TaInN2 (R3m, rhombohedral) | ML-r²SCAN | estimated band gap: 0.0 eV
ZnNa3F6 (I4/m, tetragonal), (231) face | ML-r2SCAN+rVV10 | γ_surf: 0.4 J m⁻²
WUNa2O7 (C2/c, monoclinic) | ML-HSE06 | estimated band gap: 4.0 eV
a-As0.04Se0.05S0.91 | ML-r2SCAN+rVV10 (remark: a learned potential made the glass) | mass density: 2.2 g/cm3
Im-3m Na(110) on Pnma SrCaSi(100) | ML-r2SCAN+rVV10 (remark: this method failed a lab check) | W_sep: 0.6 J m⁻²
PaK5Se5 (C2/m, monoclinic) | ML-r2SCAN+rVV10 | effective mass of a hole (m*h): 5 m₀
Pd2YB2 (I4/mmm, tetragonal) | ML-r²SCAN | mean linear CTE at 300 K: 10 10⁻⁶/K
RaCa7W8O32 (C2), at 300 K | ML-r²SCAN | κL (isotopically pure): 1.6 W/(m·K)
MnRh3SiAl4 (Cmmm) | ML-r²SCAN | G: 93 GPa
Ga3InTlP9 (P4/n, tetragonal) | ML-r²SCAN | high-frequency dielectric constant ε∞ (r2SCAN): 11
Nb2O5 (Cm, monoclinic), vacant O site (Va_O), growth conditions giving the lowest defect formation energy | ML-r2SCAN with HSE06 band edges (remark: further charges may be stable) | ΔHf (EF = E_VBM + Eg/2): -1.1 eV
ReCaO3 (R-3c, rhombohedral), (01-12) face, from the bulk band edges | ML-HSE06 | ionisation energy: 4.1 eV